# Surrogate-model predictions for materials that may not exist (not calculations)

We ran ML-r²SCAN+rVV10 on amorphous Co$_{31}$Si$_{69}$ (2.610 g/cc) (remark: a learned potential made the glass) and found that its Young's modulus is 168 GPa.
We ran ML-r²SCAN+rVV10 on amorphous (SiO$_{2}$)$_{0.788}$(Al$_{2}$O$_{3}$)$_{0.121}$(Ta$_{2}$O$_{5}$)$_{0.091}$ (remark: a learned potential made the glass) and found that its Young's modulus is 69 GPa.
We ran ML-r²SCAN+rVV10 on amorphous Al$_{23}$C$_{19}$N$_{16}$H$_{42}$ (2.404 g/cc) (remark: a learned potential made the glass) and found that its Young's modulus is 199 GPa.
We ran ML-r²SCAN+rVV10 on amorphous (TiO$_{2}$)$_{0.57}$(SiO$_{2}$)$_{0.43}$ (remark: a learned potential made the glass) and found that its Young's modulus is 79 GPa.
When Ni$_{72}$Ti$_{6}$Ge$_{22}$ glass is calculated with ML-r2SCAN (remark: a learned potential made the glass; the modulus is about 15% above a fully relaxed glass's), the Young's modulus is 115 GPa.
When amorphous Fe67Ta33 oxide is calculated with ML-r²SCAN+rVV10 (remark: a learned potential made the glass), the Young's modulus is 92 GPa.
We ran ML-r²SCAN+rVV10 on amorphous (BaO)$_{0.53}$(ZrO$_{2}$)$_{0.34}$(SiO$_{2}$)$_{0.13}$ (remark: a learned potential made the glass) and found that its Young's modulus is 58 GPa.
We ran ML-r²SCAN+rVV10 on amorphous Nb$_{32}$Ge$_{20}$As$_{48}$ (remark: a learned potential made the glass) and found that its Young's modulus is 82 GPa.